# Learned estimates of DFT results

ML-DFT (r2SCAN) gives MnIrAl2 in I4/mmm a degree of transport spin polarisation of 9 %.

ML-r2SCAN+rVV10 predicts that amorphous Ga22.4In17.6O60 (remark: a learned potential made the glass) has an average cation CN of 5.0.

ML-r2SCAN+SOC gives CaSrZnP2 in Cmc21 a k-linear spin-splitting coefficient of the valence band of 0.180 eV Å.

ML-DFT (r2SCAN) gives ZnSnZr14 in Amm2 a 12 component of the elastic stiffness tensor in Voigt notation of 73 GPa.